Q: What does ML-r2SCAN+rVV10 with HSE06 band edges give for Pt3Sn(111) on ZnAl2O4(001) (spinel structure)?
A: The Schottky barrier Φ_n is 3.04 eV.

Q: What does ML-r2SCAN give for amorphous Al62Sc32Y6 oxide (remark: a learned potential made the glass)?
A: The formation energy per atom is -3.33 eV atom⁻¹.

Q: What does ML-r2SCAN+rVV10 with HSE06 band edges give for P21/c As2Se3(010) on Cmc21 K2S3(010)?
A: The E_v(film) - E_v(substrate) is -0.51 eV.

Task: estimate the ML-r2SCAN with HSE06's shift result for melt-quenched amorphous (HfO2)0.726(Y2O3)0.166(Sc2O3)0.108 (remark: a learned potential made the glass; this method failed a lab check).
Answer: predicted Tauc bandgap E_g 5.48 eV

Task: estimate the ML-r2SCAN with HSE06 band edges result for the Nb3In/Si(111) interface, with Pt segregation (remark: this method failed a lab check).
Answer: Schottky barrier Φ_n 0.46 eV

Task: estimate the ML-r2SCAN+rVV10 with HSE06 band edges result for a hexagonal TaB2(10-12)/hexagonal CuScO2(11-20) stack, fit 2 (remark: this method failed a lab check).
Answer: Schottky barrier Φ_n 1.59 eV

Q: What does ML-r2SCAN with HSE06 band edges give for In_Be in monoclinic CuBe2InSe4 (Pm) (remark: further charges may be stable)?
A: The (+/0) defect level above the top of the valence band is 1.15 eV.

Task: estimate the ML-G0W0 with spin-orbit coupling result for monoclinic Ac2CdBr8 (C2/m).
Answer: predicted VBM–CBM gap 5.04 eV

Q: What does ML-r2SCAN give for C9H15NO7S (P1) (temperature: 300)?
A: The isotope-pure κ_ph at T = 300 K, averaged over directions (BTE, r2SCAN) is 1.32 W/m·K.

Q: What does ML-HSE06 give for F_O in monoclinic Ca2Ta2O7 (calcium pyrotantalate) (C2/m) (remark: further charges may be stable)?
A: The (0/-) defect level above the top of the valence band is 5.59 eV.

Task: estimate the ML-r2SCAN result for Fe13Co9Ge2B4 (Pm).
Answer: electrical resistivity at 300 K 41.8 micro-ohm cm

Task: estimate the ML-r2SCAN with HSE06 band edges result for V_Rb in monoclinic Rb3Y(PO4)2 (P2_1) (under the most favorable growth conditions for the defect) (remark: further charges may be stable).
Answer: defect formation energy E^f for a mid-gap Fermi level -0.53 eV

Task: estimate the ML-r2SCAN result for hexagonal IrB2Ga (P6_3/mmc).
Answer: predicted VBM–CBM gap 0.00 eV

Q: What does an ML model of the study of adsorption in HSE06 (starting from r2SCAN+rVV10's structures) give for a (100)-oriented surface of monoclinic RhAlAs (P2_1/m)?
A: The energy of adsorption of CO from the Heyd–Scuseria–Ernzerhof (HSE06) functional is -0.73 eV.

Q: What does ML-HSE06 give for a (101)-oriented surface of tetragonal Zn3Co3SnTe8 (I-42m) (from the bulk band edges)?
A: The IP is 5.53 eV.

Q: What does ML-r2SCAN with HSE06 band edges give for the Ti3Au/4H-SiC(000-1) interface (remark: this method failed a lab check)?
A: The Schottky barrier Φ_n is 1.04 eV.

Q: What does ML-r2SCAN+rVV10 with HSE06 band edges give for a hexagonal Zn(0001)/SiC(100) (F-43m) stack (remark: this method failed a lab check)?
A: The Schottky barrier Φ_n is 0.58 eV.

Task: estimate the ML-r2SCAN result for melt-quenched amorphous Si0.64Y0.29La0.07O1.087N0.488 (remark: a learned potential made the glass).
Answer: formation energy per atom -2.61 eV atom⁻¹

Q: What does ML-r2SCAN+rVV10 with HSE06 band edges give for the Hf(10-10)–monolayer BiOBr interface (remark: this method failed a lab check)?
A: The Schottky barrier Φ_n is -0.71 eV.

Task: estimate the ML-r2SCANh result for cubic Tb2Sn2S7 (Fd-3m) (remark: without LO-TO splitting).
Answer: highest-frequency Γ mode without LO–TO splitting 370 1/cm

Q: What does ML-r2SCAN+rVV10 give for monoclinic Cs2Al3In5Te7As4 (Cm)?
A: The shear modulus is 16.7 GPa.

Q: What does ML-r2SCAN+rVV10 with HSE06 band edges give for a W(110)/LaOCl(001) stack?
A: The Schottky barrier Φ_n is 1.59 eV.

Q: What does ML-r2SCAN give for the (001) surface of Ti3S2Mo (C2/m)?
A: The specific surface energy is 1.38 J/m².

Q: What does ML-PBEsol give for the (221) surface of Sc2MgMn (P4/mmm)?
A: The work function is 3.38 eV.